Estimates, from a fitted model

For each compound: ML-estimated forbidden gap [electron-volts]; ML-estimated thermal conductivity [W m⁻¹ K⁻¹]; ML-estimated incompressibility [gigapascals]; ML-estimated average volume per atom [Å³]; ML-estimated formation enthalpy [eV per atom]
Li0.675Ga0.258Au0.387Sn0.345O2 = 2.73 3.06 110 11.06 -1.65
Y0.1Ga0.9N = 3.19 13.1 180 12.10 -0.79
ZnCrO4 = 2.31 3.52 77 12.48 -1.72
K2ZnSnSe4 = 2.29 0.91 21 27.5 -0.98
Y0.6Sc2.4Si6N11 = 4.06 8.9 180 11.05 -1.54
Ga4.386Cu1.001Se6.8904O1.7226 = 1.62 1.91 48 21.9 -0.86
Ir0.67O1.8S0.2 = 1.46 17.2 200 11.19 -0.92
CsIn2AgO4 = 2.34 2.29 90 17.03 -1.51
B1.92Fe0.08O3 = 3.49 9.0 61 9.78 -2.61
SnMo3O8 = 1.11 8.3 200 11.17 -1.99
CaFeO6Sn3 = 1.69 2.21 60 15.45 -1.93
KTe2Sb = 0.50 0.80 24 35.5 -0.56
Ge2TeH6 = 3.52 4.00 9 16.57 0.08
Co3Te(BrO2)3 = 2.48 2.64 48 16.82 -1.07
Sm3BTe3Se3 = 1.03 0.76 49 27.3 -1.44
K2MgGe3Se8 = 2.21 0.79 20 28.4 -0.79
CoP2S6 = 1.98 4.39 24 21.0 -0.38
Cs0.95Ag0.05LaGeS4 = 3.36 0.83 24 28.2 -1.52
Cs2HgPtCl6 = 2.45 0.463 19 30.2 -1.37
Tl0.01In1.99Se2.99 = 1.77 1.23 31 28.2 -0.61
SrLa2O4 = 5.01 1.91 90 16.68 -3.52
K2ZnGeSe4 = 2.48 0.99 23 26.9 -0.97
RbLu2AsS7 = 2.46 1.03 31 24.7 -1.30
CdGaAlTe4 = 1.96 1.53 33 31.4 -0.53
Ag0.025Cu0.475GePb1.75S4 = 1.56 0.60 39 23.6 -0.49
Na2GeZnS4 = 3.22 1.60 35 21.9 -1.01
Ag2MnO3 = 1.22 2.09 110 12.36 -1.01
Cs4(ZrSe5)3 = 1.79 0.71 20 32.0 -1.16
tetragonal Ca3InS4Cl [I4/mcm, no. 140] = 3.31 1.45 48 23.5 -1.99
Na2ZnSe2O8 = 4.52 1.59 41 13.61 -1.38
Cs2CdTeF6 = 3.81 0.73 35 20.7 -2.42
SiPNi = 0.65 15.7 140 13.44 -0.43